These calculated values have been blurred a little, so none is exact

{"compound": "4H-SiC", "system": "substitutional O on the C site with Mg substituting for Si as its nearest neighbour", "method": "approximate HSE06", "+1/0 charge-state transition energy above the VBM [eV]": 0.02}
{"compound": "monoclinic HfO2", "space_group": "P21/c", "system": "Cu_i defect directly beside La on the Hf sublattice", "method": "approximate HSE06", "0/-2 charge-state transition energy above the VBM [eV]": 4.6}
{"compound": "wurtzite GaN", "space_group": "P63mc", "system": "Li_Ga-Li_Ga pair", "method": "approximate HSE06", "remark": "the host may rearrange around Li_Ga–Li_Ga(-1)", "transition level above valence band (-1/-3) [eV]": 1.81}
{"compound": "α-Al2O3", "space_group": "R-3c", "system": "Ca_Al substitution beside substitutional carbon on the oxygen sublattice", "method": "approximate HSE06", "remark": "the host may rearrange around C_O–Ca_Al(+2); the host may rearrange around C_O–Ca_Al(+3)", "ε(+3/+2) referenced to the valence band edge [eV]": 2.33}